Surrogate-model predictions

compound; symmetry; system; theory; result
indium gallium zinc oxide; P2/m; Zr_Zn–Li_Zn center, ordered alloy phase; surrogate HSE06; binding energy (positive if they attract) (between neutral defects) 3.29 eV
θ-aluminium oxide; C2/m; Zr_Al–Ge_Al center; ML-predicted HSE06; binding energy (positive if they attract) (Ge_Al(-1) + Zr_Al(+1) → Ge_Al–Zr_Al(0)) 1.2 eV